{"formula": "Zn4P6N12S", "sg": "I-43m", "case": "S vacancy", "xc": "ML-r²SCAN with HSE06 band edges", "remark": "further charges may be stable", "(−/0) level relative to the valence band maximum [eV]": 4.6}
{"formula": "TiB2(10-11) (P6/mmm)/Ga2O3(0001) (R-3c) Schottky contact, fit 2", "xc": "ML-r²SCAN+rVV10 with HSE06 band edges", "remark": "this method failed a lab check", "Schottky barrier Φ_n [eV]": 1.0}
{"formula": "Ag11Mg4TeF20", "sg": "P4/nmm, No. 129", "xc": "ML-r²SCAN", "electron-phonon resistivity at 300 K [micro-ohm cm]": 63}
{"formula": "In0.125Al0.875As0.6875P0.3125/Cd0.125Mg0.875S0.625Se0.375 on InAs(001)", "xc": "ML-HSE06 + SOC", "remark": "this method failed a lab check", "VBM of the first layer relative to the second layer [eV]": 1.5}
{"formula": "SnHfLu2S6(12-32) surface", "sg": "R3, No. 146", "case": "from the bulk band edges", "xc": "ML-r²SCAN+rVV10", "E_vac − E_VBM [eV]": 5.5}
{"formula": "AlCu3O6", "sg": "R-3m, No. 166", "xc": "ML-GW (G0W0 from HSE06)", "estimated band gap E_g [eV]": 1.7}
{"formula": "ThCs2F6", "sg": "P-3m1, No. 164", "xc": "ML-HSE06, on the structure from r²SCAN0", "high-frequency dielectric constant (HSE06)": 2.2}
{"formula": "PdAg3Co8Zn3Li(100) surface", "sg": "Fm-3m, No. 225", "xc": "ML-r²SCAN", "WF [eV]": 4.1}
{"formula": "Mg2SiO4", "sg": "Fddd", "case": "(001) surface, from the bulk band edges", "xc": "ML-r²SCAN", "E_vac − E_VBM [eV]": 7.8}
{"formula": "Pt2Zr", "sg": "I4_1/amd, No. 141", "xc": "ML-r²SCAN", "Drude plasma energy ħΩ_p [eV]": 3.9}
{"formula": "Zn2CaBa2", "sg": "P4/mbm, No. 127", "xc": "ML-r²SCAN", "Drude plasma energy ħΩ_p [eV]": 2.5}
{"formula": "Mg2Si5SnH4Os", "sg": "Cmcm, No. 63", "case": "temperature: 300", "xc": "ML-r²SCAN+rVV10", "r2SCAN-BTE orientationally averaged lattice thermal conductivity at 300 K in the isotopically pure limit [W/m·K]": 3}